Approximate values from a learned model for materials that may not exist:

Calculations on Pd₃NiAs₈ (space group P1̄) with ML-r2SCAN yield an intrinsic resistivity at 300 K of 31 μΩ cm.
With ML-r2SCAN+rVV10, we obtain for Sn₂Zn₇Rb₂As₈ (space group R3) a formation enthalpy of -0.3 eV per atom.
Calculations on Mo(110) on BaO-ended BaZrO3(001) (cubic perovskite structure) with ML-r2SCAN+rVV10 with HSE06 band edges yield a Φ_Bn of 1.0 eV.
Calculations on Ni₆AgSi₄ (space group R3̄m) with ML-r2SCAN yield a bulk modulus K of 187 GPa.
Calculations on Tl4Hf3Ti9N16 (space group P1) with ML-r2SCAN yield a bulk modulus K of 116 GPa.
Calculations on the (001) facet of La₄Sb₂Bi (space group I4̄2d) with an ML model of the study of adsorption in HSE06 (starting from r2SCAN's structures) yield a HCOO adsorption energy (HSE06) of -3.8 eV.
Calculations on amorphous 71HfO₂·20.6Ta₂O₅·8.4La₂O₃ with ML-r2SCAN+rVV10 (remark: a learned potential made the glass) yield a gravimetric density of 8.5 g/cc.
Calculations on the (011̄) facet of CoYGe₂Te₃S (space group P1̄) with ML-r2SCAN+rVV10 yield a surface energy of 0.5 J m⁻².